Ag4Nb11O40ReSr8 in P4 was studied in ML-DFT-r2SCAN, where its formation energy per atom equals -2.76 eV per atom.
amorphous Y51Zr49 oxynitride with 72% N was studied in ML-r²SCAN with HSE06's shift (remark: a learned potential made the glass; this method failed a lab check), where its predicted Tauc-plot optical bandgap equals 2.80 eV.
Within ML-r²SCAN+rVV10 with HSE06 band edges, P6_3/mmc K3P(0001) deposited on P3_221 SiO2(10-10), lattice match 3 is found to have a VBO (K3P relative to SiO2) of 5.26 eV.
Within ML-DFT-r2SCAN, Y4AlAg3 in P3 is found to have a formation energy per atom of -0.32 eV per atom.
Within ML-DFT-r2SCAN, a film of K on β-Ga2O3(001) is found to have an interface energy per unit area of -0.79 J/m2.
LaSbSe2Te2 in P4/nmm was studied in ML-r²SCAN+rVV10, where its predicted energy band gap equals 0.00 eV.
Within ML-r²SCAN+rVV10, a-B30S32Te38 (remark: a learned potential made the glass) is found to have a Young's modulus of 20.3 GPa.
The phosphorus self-interstitial in P3Tc in Pnma was studied in ML-r²SCAN+rVV10 with HSE06 band edges (remark: further charges may be stable), where its (0/−1) thermodynamic transition level above the valence band edge equals 0.80 eV.